Surrogate-model predictions

| formula | symmetry | case | theory | migration barrier [eV] |
|---|---|---|---|---|
| GeO2 | P3121 | interstitial Sb diffusion, α-quartz, charge +5 | surrogate r2SCAN | 1.66 |